Estimated by a model fitted to DFT

Task: estimate the surrogate r²SCAN+rVV10 result for the LaBr3(10-10)/BaCl2(001) interface.
Answer: separation work 0.36 J m-2

Q: What does surrogate r²SCAN+rVV10 give for I4/mmm Sr4P2O(110) on P21/c HfO2(10-1)?
A: The separation work is 1.13 J m-2.

Q: What does surrogate r²SCAN+rVV10 give for the CoB(001)/PdCu3(110) interface?
A: The separation work is 3.68 J m-2.

Task: estimate the surrogate r²SCAN+rVV10 result for P6/mmm LaZn5(0001) on Pnma Cr3C2(001).
Answer: separation work 3.24 J m-2

Task: estimate the surrogate r²SCAN+rVV10 result for a film of Au(001) on LaGaO3(100) (remark: this method failed a lab check: a work of adhesion's change between two substrates).
Answer: ideal work of separation (W_sep) 0.99 J m-2

Q: What does surrogate r²SCAN+rVV10 give for the TiSi(001)/YbIn(100) interface?
A: The separation work is 2.22 J m-2.

Q: What does surrogate r²SCAN+rVV10 give for the MgAl2O4(100)/NaYS2(10-14) interface?
A: The separation work is 1.44 J m-2.

Q: What does surrogate r²SCAN+rVV10 give for the BaTiF6(10-10)/BaNiF6(10-10) interface?
A: The separation work is 0.73 J m-2.